ML-HSE06 with spin–orbit coupling predicts that In0.875Ga0.125As/In0.6875Al0.3125Sb on InP(001) (remark: this method failed a lab check) has a valence band discontinuity ΔEv (positive if higher in In₀.₈₇₅Ga₀.₁₂₅As) of -0.84 eV. ML-HSE06 with spin–orbit coupling predicts that the interface of InₓGa₁₋ₓSb (x = 0.25) with In₀.₃₁₂₅Al₀.₆₈₇₅As₀.₅₆₂₅Sb₀.₄₃₇₅, pseudomorphic on AlAs₀.₅Sb₀.₅(001) (remark: this method failed a lab check) has a valence band discontinuity ΔEv (positive if higher in In₀.₂₅Ga₀.₇₅Sb) of 0.80 eV.